Estimated by a model fitted to DFT

crystal & functional & remark & result \\
\hline
CrO$_{2}$(100) with an YSi(010) overlayer & surrogate r2SCAN+rVV10 & - & separation work 3.3 J/m2 \\
SiS$_{2}$(010) with a Tl(0001) overlayer & surrogate r2SCAN+rVV10 & this method failed a lab check: work of separation & separation work 0.3 J/m2 \\
Co$_{2}$Si(100) with a Pt(111) overlayer & surrogate r2SCAN+rVV10 & - & separation work 4.3 J/m2 \\
Fm-3m HfB12(111) on R-3c LaAlO3(10-11) & surrogate r2SCAN+rVV10 & this method failed a lab check: work of separation & separation work 1.6 J/m2 \\
Ca(001) on HfGeO4(112) (scheelite structure) & surrogate r2SCAN+rVV10 & this method failed a lab check: a work of adhesion's change between two substrates & ideal work of separation (W$_{sep}$) 2.7 J/m2 \\
Fm-3m Cu(100) on P63/mmc Tc(10-11) & surrogate r2SCAN+rVV10 & - & separation work 4.2 J/m2 \\
Ti$_{3}$B$_{4}$(001) with a Ti(0001) overlayer & surrogate r2SCAN+rVV10 & - & separation work 3.8 J/m2 \\
Fm-3m Ag(110) on P-6m2 MoP(0001) & surrogate r2SCAN+rVV10 & - & separation work 2.8 J/m2 \\
Ac$_{2}$O$_{3}$(0001) with a FeNi$_{3}$(110) overlayer & surrogate r2SCAN+rVV10 & this method failed a lab check: work of separation & separation work 2 J/m2 \\
P4/nmm Ta2Se(001) on P6/mmm NbB2(10-11) & surrogate r2SCAN+rVV10 & - & separation work 0.6 J/m2 \\
B(01$\bar{1}$2) with an Y$_{2}$Ti$_{2}$O$_{7}$(100) overlayer & surrogate r2SCAN+rVV10 & - & separation work 1.9 J/m2 \\
ZrGeTe$_{4}$(010) with a KI(110) overlayer & surrogate r2SCAN+rVV10 & - & separation work 0.2 J/m2 \\
SrF$_{2}$(111) with a Rb$_{2}$PbCl$_{6}$(111) overlayer & surrogate r2SCAN+rVV10 & - & separation work 0.4 J/m2 \\
SiC$_{2}$N$_{4}$(100) with an AlAs(110) overlayer & surrogate r2SCAN+rVV10 & - & separation work 0.8 J/m2 \\
Pnma Fe3C(110) on P6/mmm TiB2(10-11) & surrogate r2SCAN+rVV10 & - & separation work 4.2 J/m2 \\
Na(110)/Ta-terminated ε-Fe2N-structured Ta$_{2}$N(0001) interface & surrogate r2SCAN+rVV10 & this method has passed no lab check, and failed one on pairs that react & ideal work of separation (W$_{sep}$) 1.6 J/m2 \\